Predictions of a model fitted to DFT for known or invented materials (not first-principles results)

| formula | space group | system | method | surface energy σ [J/m2] |
|---|---|---|---|---|
| Sr4Mg4In2Sn6Ir(411) | Im-3m, no. 229 | - | ML-r2SCAN meta-GGA | 0.71 |
| NbNi6Ge(10-13) | P-6m2, no. 187 | - | ML-r2SCAN meta-GGA | 2.19 |
| SrPtV2O8(01-12) | P-3m1, no. 164 | - | ML-r2SCAN meta-GGA | 0.66 |
| Ca6LaRh3(11-20) | P63mc, no. 186 | - | ML-r2SCAN meta-GGA | 0.64 |
| Y6Mo16In7(110) | Fm-3m, no. 225 | - | ML-r2SCAN meta-GGA | 1.72 |
| Cs2LiTaTe4 | Fddd | (010) surface | ML-r²SCAN+rVV10 | 0.17 |
| Sn4Ti3GeO12(0001) | R3m, no. 160 | - | ML-r2SCAN meta-GGA | 0.44 |
| AgZn2InO4 | I-42m | (110) surface | ML-r²SCAN+rVV10 | 1.15 |